Output of a DFT surrogate for possibly hypothetical materials (not simulated directly)

When the β-Al0.25In0.25Ga1.5O3/β-AlIn0.25Ga0.75O3 interface, pseudomorphic on β-In0.25Ga1.75O3(010) is calculated with an ML model of a dielectric-dependent hybrid with spin–orbit coupling (remark: this method failed a lab check), the VBO (first layer − the second layer) is 0.09 eV.
We ran ML-r2SCAN+rVV10 on ABW-type LiZnPO4·H2O and found that its G-modulus is 18.7 GPa.
We ran ML-r²SCAN on the (10-11) surface of MnIr2Ga2 (P-3m1) and found that its E_surf is 1.49 J/m^2.
We ran ML-r²SCAN on Ca2Sb2O7 (calcium pyroantimonate) (C2/m) and found that its predicted E_g is 3.27 eV.
When Lu2TiCo5B2 (P4/mbm) is calculated with ML-r²SCAN, the predicted E_g is 0.00 eV.
We ran ML-HSE06 on a F_{i} center in LiNbF6 (lithium hexafluoroniobate) (R-3) (remark: further charges may be stable) and found that its donor level (0/+1) above E_v is 1.52 eV.
When a SrZr2O5(110) slab (Cmcm) (from the bulk band edges) is calculated with ML-HSE06, the ionization potential (IP) is 6.65 eV.
When crystalline Pt3Nb in contact with amorphous ZrO2 is calculated with ML-r²SCAN (remark: a learned potential made the glass), the work per unit area to separate the interface without relaxation is 3.10 J/m^2.
When Pd2VGe (P6_3/mmc) is calculated with ML-r²SCAN, the G-modulus is 46.0 GPa.
When CaZn4Tc2Ag8 (I4/mmm) is calculated with ML-r²SCAN, the formation energy per atom is 0.00 eV per atom.
We ran ML-r2SCAN+rVV10 with HSE06 band edges on a CoB (001)/SiC2N4 (100) stack (remark: this method failed a lab check) and found that its n-type Schottky barrier height is 3.47 eV.
We ran ML-r2SCANh on SrZnY2O5 (C2/c) and found that its static dielectric constant is 20.1.